Estimates from a network trained on simulations for possibly hypothetical materials.

When a (102)-oriented Nb4GaB surface (space group P4/mcc) is calculated with ML-r²SCAN, the γ_surf is 2.70 J m-2.
When Cu4OF6 (space group P2_12_12_1) is calculated with ML-r²SCAN, the low-frequency dielectric constant is 6.9.